{"compound": "Al30Zn5Ag3Au2", "space_group": "P4mm", "method": "ML-r²SCAN", "phonon-limited resistivity at 300 K [μΩ cm]": 10}
{"compound": "β-AlIn0.25Ga0.75O3/β-Al1.5In0.5O3 on β-Al0.5Ga1.5O3(001)", "method": "an ML model of a dielectric-dependent hybrid + spin-orbit coupling", "remark": "this method failed a lab check", "electron barrier from the first layer into the second [eV]": 0.2}
{"compound": "Si1−xGex (x = 0.53125)/GaAs1−xPx (x = 0.75) heterostructure, coherently strained to (001)-oriented GaAs", "method": "ML-HSE06 + spin-orbit coupling", "remark": "this method failed a lab check", "electron barrier from the first layer into the second [eV]": 0.3}
{"compound": "triclinic C11H12O5", "space_group": "P-1, #2", "method": "ML-r²SCAN+rVV10", "predicted band gap [eV]": 3.0}